| crystal | functional | remark | avg. CN of cations |
|---|---|---|---|
| amorphous Bi₀.₇₇Ba₀.₂₃O₁.₃₈₅ | ML-r2SCAN+rVV10 | a learned potential made the glass | 4.9 |
| amorphous AlLaOxNy (Al:La = 90:10, O:N = 75:25) | ML-r2SCAN+rVV10 | a learned potential made the glass | 4.6 |
| amorphous Lu₀.₆Zr₀.₃₁Ba₀.₀₉O₁.₆₁ | ML-r2SCAN+rVV10 | a learned potential made the glass | 6.2 |
| amorphous In₀.₇₆Si₀.₂₄O₁.₆₂ | ML-r2SCAN+rVV10 | a learned potential made the glass | 5.2 |
| amorphous Sc₀.₆₈Hf₀.₃₂O₁.₆₆ | ML-r2SCAN+rVV10 | a learned potential made the glass | 6.1 |
| amorphous La₀.₉₁Ge₀.₀₅Zr₀.₀₄O₁.₅₄₅ | ML-r2SCAN+rVV10 | a learned potential made the glass | 6.3 |
| amorphous Ti58La42 oxide | ML-r2SCAN+rVV10 | a learned potential made the glass | 6.4 |
| amorphous La68Hf32 oxide | ML-r2SCAN+rVV10 | a learned potential made the glass | 6.5 |
| amorphous Ba₀.₄₉Si₀.₃₅Y₀.₁₆O₁.₄₃ | ML-r2SCAN+rVV10 | a learned potential made the glass | 5.9 |
| amorphous Ta40Zn31B21Al8 oxide | ML-r2SCAN+rVV10 | a learned potential made the glass | 4.7 |
| amorphous ZrHfLaOxNy (Zr:Hf:La = 47:40:13, O:N = 50:50) | ML-r2SCAN+rVV10 | a learned potential made the glass | 5.9 |
| amorphous Si57Sr17B14Al12 oxynitride with 50% N | ML-r2SCAN+rVV10 | a learned potential made the glass | 4.4 |
| amorphous Zr₀.₄₈Ta₀.₃₄Al₀.₁₈O₂.₀₈ | ML-r2SCAN+rVV10 | a learned potential made the glass | 5.9 |
| amorphous Sr59Ge21Al10Si10 oxide | ML-r2SCAN+rVV10 | a learned potential made the glass | 5.5 |
| amorphous Hf₀.₅Zr₀.₃₇La₀.₀₉Si₀.₀₄O₁.₉₅₅ | ML-r2SCAN+rVV10 | a learned potential made the glass | 6.4 |
| amorphous Zr₀.₄₇Bi₀.₂₉Te₀.₁₃Nb₀.₁₁O₁.₉₁ | ML-r2SCAN+rVV10 | a learned potential made the glass | 5.7 |
| amorphous Ti62Al38 oxide | ML-r2SCAN+rVV10 | a learned potential made the glass | 5.3 |
| amorphous Sn₀.₆₂Ge₀.₂₂B₀.₁₆O₁.₉₂ | ML-r2SCAN+rVV10 | a learned potential made the glass | 5.2 |
| amorphous WAlOxNy (W:Al = 81:19, O:N = 40:60) | ML-r2SCAN+rVV10 | a learned potential made the glass | 4.9 |
| amorphous Ta₀.₈₇Bi₀.₁₃O₂.₃₇ | ML-r2SCAN+rVV10 | a learned potential made the glass | 5.7 |
| amorphous HfLaOxNy (Hf:La = 57:43, O:N = 69:31) | ML-r2SCAN+rVV10 | a learned potential made the glass | 6.0 |
| amorphous Mg62Ge31Ga7 oxide | ML-r2SCAN+rVV10 | a learned potential made the glass | 4.8 |
| non-crystalline 24.2Na$_{2}$O-47.2ZrO$_{2}$-14.9GeO$_{2}$-13.7SiO$_{2}$ (mol%) | ML-r2SCAN+rVV10 | a learned potential made the glass | 5.4 |
| amorphous Ti₀.₄₈Zr₀.₂₅Ge₀.₁₅Nb₀.₁₂O₂.₀₆ | ML-r2SCAN+rVV10 | a learned potential made the glass | 5.7 |
| amorphous Ge₀.₉₇Ga₀.₀₃O₁.₉₈₅ | ML-r2SCAN+rVV10 | a learned potential made the glass | 4.1 |
| non-crystalline 67Ta$_{2}$O$_{5}$-17Al$_{2}$O$_{3}$-16K$_{2}$O (mol%) | ML-r2SCAN+rVV10 | a learned potential made the glass | 5.7 |
| amorphous Hf89Lu8Sr3 oxynitride with 50% N | ML-r2SCAN+rVV10 | a learned potential made the glass | 5.9 |
| amorphous Ti74W17Bi9 oxide | ML-r2SCAN+rVV10 | a learned potential made the glass | 5.6 |
| amorphous Na₀.₃₃Nb₀.₂₈Si₀.₂₄Sr₀.₁₅O₁.₄₉₅ | ML-r2SCAN+rVV10 | a learned potential made the glass | 5.3 |
| amorphous Sn₀.₆₁Al₀.₃₂In₀.₀₇O₁.₈₀₅ | ML-r2SCAN+rVV10 | a learned potential made the glass | 5.5 |
| amorphous B₀.₅₅Ba₀.₄₅O₁.₂₇₅ | ML-r2SCAN+rVV10 | a learned potential made the glass | 5.3 |
| amorphous La₀.₄₇Zn₀.₄₂Si₀.₁₁O₁.₃₄₅ | ML-r2SCAN+rVV10 | a learned potential made the glass | 5.4 |